Estimated by a model fitted to DFT

formula	space group	case	functional	result
rutile TiO2	P42/mnm	C on O's site next to Ga on Ti's site	estimated HSE06	binding energy of the complex for (C$_{\mathrm{O}}$–Ga$_{\mathrm{Ti}}$)$^{+5}$ from C$_{\mathrm{O}}^{+6}$ + Ga$_{\mathrm{Ti}}^{-1}$ (energy cost of separating the pair) 0.95 eV
θ-Al$_{2}$O$_{3}$	-	Co diffusing interstitially, q=+1	ML-estimated r2SCAN	migration barrier 0.26 eV